Values estimated by a neural network (not calculations)

We ran ML-r2SCAN meta-GGA on PdCu₆Ge in P-6m2, #187 and found that its estimated band-gap energy is 0.0 eV.
We ran ML-r2SCAN meta-GGA on Na₁₂SnGeBr₁₆ in R-3, #148 and found that its estimated band-gap energy is 3.4 eV.
When Sr3ZrSe5 in C2/c is calculated with ML-r2SCANh, the estimated band-gap energy is 2.0 eV.
We ran ML-r2SCAN meta-GGA on AgPd6Pt in P4/mmm and found that its estimated band-gap energy is 0.0 eV.
When Zr₃IrSe in Cmcm, #63 is calculated with ML-r2SCAN meta-GGA, the estimated band-gap energy is 0.0 eV.
We ran ML-r2SCAN meta-GGA on BeCd2Ga3Rh3Se12 in P-1 and found that its estimated band-gap energy is 0.8 eV.
We ran ML-r2SCAN meta-GGA on Sc₃Ga in Immm, #71 and found that its estimated band-gap energy is 0.0 eV.
We ran ML-r2SCAN meta-GGA on Ba₃HfF₁₀ in Cmcm, #63 and found that its estimated band-gap energy is 7.4 eV.